Neural-network predictions for known or invented materials (not first-principles results).

At the ML-HSE06 level, Tb5As4S (Amm2, #38) (remark: 4f levels left out) shows an estimated band gap Eg of 0.0 eV.

According to ML-r2SCAN+rVV10 with HSE06 band edges, Cu(111) on Si2N2O(110) (sinoite structure) has a Schottky barrier to the conduction band of 4.3 eV.

According to ML-r2SCAN, lanthanum aluminum silicide (La2AlSi) (P2_1/m, #11) has a bulk modulus of 57 GPa.

At the ML-r2SCAN+rVV10 level, WSSe monolayer (Se side down) supported on Zn(10-10) shows a work of separation without relaxation of 0.4 J/m².

According to ML-r2SCAN, Ti4Nb3Si8Mo3 (P321) has a bulk modulus of 195 GPa.

According to ML-r2SCAN with HSE06 band edges, a magnesium-for-zinc substitution (Mg_Zn) in zinc sulfide (ZnS) (P6_3mc, #186) (in the growth regime where the defect forms most readily) (remark: further charges may be stable) has a ΔHf (EF = E_VBM + Eg/2) of 0.1 eV.

According to ML-r2SCAN, Ca3Hf2Ga18Cu3Ge12Pd2 (P4mm) has an estimated band gap Eg of 0.0 eV.

At the ML-r2SCAN+rVV10 level, Cd3CaLi4Cl9F3 (Pc, #7) shows an estimated band gap Eg of 4.2 eV.

At the ML-r2SCAN+rVV10 level, Sr2Ca2Cr2S (I4/mmm) shows a G of 18 GPa.

At the ML-r2SCAN with hybrid band edges level, a 4H-SiC channel with a BScO3 dielectric (remark: a learned potential made the glass; this method failed a lab check) shows a CBM of BScO3 relative to 4H-SiC of 1.6 eV.

At the ML-r2SCAN+rVV10 with HSE06 band edges level, a nitrogen-for-selenium substitution (N_Se) in ε-GaSe (remark: further charges may be stable) shows a (-/0) CTL above the VBM of 0.2 eV.

At the ML-r2SCAN level, Pd14FeBi intermetallic (Amm2, #38) shows a resistivity ρ at 300 K of 30 micro-ohm cm.

At the ML-r2SCAN+rVV10 level, a dilute Mn solute in Bi (R-3m) shows a solution energy relative to the elemental solute of 1.0 eV.

According to ML-HSE06, the nitrogen self-interstitial (N_i) in MgSiN2 (I-42d, #122) (remark: further charges may be stable) has a (0/+) CTL above the VBM of 1.9 eV.

At the ML-r2SCAN level, the BaP–ZrO2 interface (remark: a learned potential made the glass; this method failed a lab check) shows an EWF of 3.6 eV.

At the ML-r2SCAN with HSE06 band edges level, O vacancy in MgZr(PO4)2 (P-1) (in the growth that favours it most) (remark: further charges may be stable) shows a ΔHf (EF = E_VBM + Eg/2) of 1.4 eV.

At the ML-r2SCAN+rVV10 level, a-In0.81Sn0.11Hf0.08O1.595 (remark: a learned potential made the glass) shows a formation energy relative to the pure elements of -2.0 eV atom⁻¹.

According to ML-r2SCAN, strontium chromium copper antimonide (Sr4CrCu6Sb6) (P-3m1, #164) has a resistivity ρ at 300 K of 39 micro-ohm cm.

According to ML-r2SCAN, YLiP4O12 (C2/c, #15) has a static εr of 6.0.

At the ML-r2SCAN+rVV10 level, mercury manganese sulfide (HgMn2S4) (Fd-3m, #227) shows an estimated band gap Eg of 0.0 eV.

According to ML-r2SCAN, a neutral nitrogen vacancy (V_N) in Sr2Ba4Ge3N6 (Cmce, #64) (N-rich) has a formation energy of 1.1 eV.

According to ML-r2SCAN+rVV10, W3Pb2GaTa3S10 (R3, #146) has a bulk modulus of 65 GPa.

At the ML-r2SCAN level, V2Ga5 on ZnS(001) shows an interface energy per unit area of 1.0 J/m².

At the ML-r2SCAN+rVV10 level, MoSi2N4 monolayer supported on Td-MoTe2 shows a work of separation without relaxation of 0.3 J/m².

According to ML-r2SCAN, the TiZr–Al2O3 interface (remark: a learned potential made the glass; this method failed a lab check) has an EWF of 3.7 eV.

At the ML-r2SCAN level, the (110) surface of VMo4O6 (P4/mbm) shows an electron work function of 4.0 eV.

According to ML-r2SCAN, Au and Zn on each other's sites in Au3Zn intermetallic (Pm-3m, #221) (charge: 0) has an energy cost of swapping two nearby atoms of 0.2 eV.

According to ML-r2SCAN, Sr2Ta12Si5AgGe (Cmcm, #63) has an estimated band gap Eg of 0.0 eV.

At the ML-r2SCAN level, the zinc-blende CaTe(100) surface (from the bulk band edges) shows a valence band maximum below the vacuum level of 6.1 eV.

At the ML-r2SCAN+rVV10 level, potassium niobium molybdenum selenide (KNbMo2Se6) (P-62m, #189) (remark: without LO-TO splitting) shows a top zone-centre optical mode of 328 1/cm.

At the ML model of a dielectric-dependent hybrid with spin–orbit coupling level, the β-AlIn0.5Ga0.5O3–β-Al0.5In0.5GaO3 heterointerface grown on β-Al0.5Ga1.5O3(010) (remark: this method failed a lab check) shows a VBM of β-AlIn0.5Ga0.5O3 relative to β-Al0.5In0.5GaO3 of -0.3 eV.

According to ML-r2SCAN+rVV10, C12H24N3O12Y (R3) has an effective mass of a hole (m*h) of 12 mₑ.